Rough figures, taken from calculations and perturbed at random

diamond cubic elemental silicon, substitutional Au impurity next to a Li interstitial | approximate HSE | binding energy (positive if they attract) (Fermi level at the conduction band's bottom): 1.19 eV
4H-carborundum (P6_3mc, no. 186), O-for-C substitution next to an O interstitial | approximate HSE | binding energy (positive if they attract) (O_C(+2) + O_i(0) → O_C–O_i(+2)): 1.16 eV
rhombohedral lanthanum aluminium oxide (R-3c, no. 167), Sr-for-La substitution next to a vacant O site | approximate HSE | binding energy (positive if they attract) (Sr_La(-1) + v_O(0) → Sr_La–v_O(-1)): -0.1 eV
alpha-gallium mononitride, B-for-Ga substitution next to a F-for-N substitution | approximate HSE | binding energy (positive if they attract) (Fermi level at mid-gap): 1.07 eV
3C-gallium monophosphide, N-for-P substitution next to a vacant Ga site | approximate HSE (remark: N_P–v_Ga can rearrange into a lower defect) | transition level above valence band (0/-1): 0.2 eV
w-aluminium nitride, O-for-N substitution next to a vacant Al site | approximate HSE | transition level above valence band (-1/-2): 1.66 eV
ZrO2 (P42/nmc), Al migration by the vacancy mechanism, tetragonal, on Zr's site, paired with a vacancy of Zr, charge -5 | approximate r²SCAN (remark: The guest and the vacancy have formal charges of one sign, so they may repel, and be kept together only by the definition; With this defect the whole of the smaller supercell can distort from the tetragonal structure, and fall in r2SCAN by 0.8 eV; The lowest form's or the saddle's largest moves, in the smaller cell and then in HSE06, add up to over 0.8 Å, so HSE06's value is less sure) | migration barrier (along [0 0 1]): 2.23 eV
germanium-I, substitutional Bi impurity next to a substitutional C impurity | approximate HSE | binding energy (positive if they attract) (Bi_Ge(+1) + C_Ge(0) + e⁻ → Bi_Ge–C_Ge(0)): 0.31 eV